Ga3Zn10 [Cm] | ML-DFT (r2SCAN) | ω_p 6.85 eV
Mg10GaSb2Te4Pt11 [P2/m] | ML-r²SCAN+rVV10 | ω_p 3.63 eV
Ti4In2CAs [P-3m1] | ML-DFT (r2SCAN) | ω_p 2.93 eV
HfZrZnRh [F-43m] | ML-DFT (r2SCAN) | ω_p 4.34 eV